Task: estimate the ML-r2SCAN result for the interface between Al3La and a-Al2O3 (remark: a learned potential made the glass; this method failed a lab check).
Answer: effective work function 3.48 eV

Q: What does ML-r2SCAN give for the interface between crystalline ScRuN2 and a-HfSiO4, interfacial oxygen 7 nm⁻² (remark: a learned potential made the glass; this method failed a lab check)?
A: The effective work function is 5.21 eV.

Q: What does ML-r2SCAN give for the interface between crystalline Ni3Ru and a-Al2O3 (remark: a learned potential made the glass; this method failed a lab check)?
A: The effective work function is 4.88 eV.

Task: estimate the ML-r2SCAN result for the interface between Ta3La and a-Al2O3 (remark: a learned potential made the glass; this method failed a lab check).
Answer: effective work function 3.41 eV